Output of a DFT surrogate for possibly hypothetical materials (not calculations)

With ML-HSE06 + spin-orbit coupling, we obtain for Zn0.375Cd0.625S0.1875Se0.8125/Al0.4375Ga0.5625Sb on GaAs(001) (remark: this method failed a lab check) a barrier height for electrons going from Zn$_{0.375}$Cd$_{0.625}$S$_{0.1875}$Se$_{0.8125}$ to Al$_{0.4375}$Ga$_{0.5625}$Sb of 0.54 eV.

Calculations on Ca(111) on MgO(001) (rock salt structure) with ML-r²SCAN+rVV10 with HSE06 band edges yield an E$_{c}$ − E$_{F}$ at the interface of 2.08 eV.